# Properties predicted by machine learning for materials that may not exist

1. LiTiO(AsO₄) (space group Pnma): ML-DFT-r2SCAN ΔE(VB1–VB2) 0.002 eV
2. Sc2FeGaC (space group P4/mmm): ML-DFT-r2SCAN highest plasma frequency ωp in any direction 3.23 eV
3. HfV₃CoB₆O₁₅ (space group R3m): ML-r²SCAN+U ferromagnetic stabilization energy relative to the lowest competing magnetic order -15 meV per magnetic atom
4. rubidium potassium molybdenum sulfide RbKMoS₄ (space group P2₁/m): ML-r²SCAN+rVV10 shifted to the HSE06 gap direct optical absorption onset E_onset at 10 μm⁻¹ 2.68 eV
5. Hf5C4N (space group Immm): ML-DFT-r2SCAN reflectivity (650 nm) 34.4 %
6. Ca3AlP3 (space group Pnma), at 300 K: ML-r²SCAN+rVV10 κL 3.47 W/mK
7. ReGe3Bi4Sb3O23 (space group P1): ML-DFT-r2SCAN IR intensity summed over all modes 30421 km/mol
8. Mg3Cu7Ag14 (space group Cm): ML-DFT-r2SCAN reflectance trough wavelength 420 nm